Estimated by a model fitted to DFT

formula & theory & remark & ideal work of separation [J/m^2] \\
\hline
Pb (111)/LuIr$_{2}$ (110) junction & surrogate r²SCAN+rVV10 & - & 2.64 \\
CoAl(110) on Li2O(110) (antifluorite structure) & surrogate r²SCAN+rVV10 & this method failed a lab check: a work of adhesion's change between two substrates & 1.3 \\
In (001)/Pt$_{2}$Ge$_{3}$ (001) junction & surrogate r²SCAN+rVV10 & - & 1.69 \\
Ca(001) on NbO(110) (niobium monoxide structure) & surrogate r²SCAN+rVV10 & this method has passed no lab check, and failed one on pairs that react & 2.02 \\
P63/mmc Pr(0001) on P4/mmm MnGa(001) & surrogate r²SCAN+rVV10 & - & 2.61 \\
InVO$_{4}$ (010)/SrZnO$_{2}$ (001) junction & surrogate r²SCAN+rVV10 & - & 2.26 \\
Ca(111) on BN(110) (zinc blende structure) & surrogate r²SCAN+rVV10 & this method failed its lab check & 1.49 \\
Bi (0001)/Ru$_{7}$B$_{3}$ (10$\bar{1}$0) junction & surrogate r²SCAN+rVV10 & - & 2.09 \\
P63/mmc Co(0001) on I4/mmm WSi2(101) & surrogate r²SCAN+rVV10 & - & 4.3 \\
Pd$_{4}$Se (100)/SnF$_{4}$ (001) junction & surrogate r²SCAN+rVV10 & this method failed a lab check: work of separation & 0.52 \\
hexagonal NbN (10$\bar{1}$1)/PtSn (10$\bar{1}$1) junction & surrogate r²SCAN+rVV10 & - & 3.14 \\
Pd (001)/WSi-terminated W$_{5}$Si$_{3}$ (110) stack & surrogate r²SCAN+rVV10 & this method has passed no lab check, and failed one on pairs that react & 4.78 \\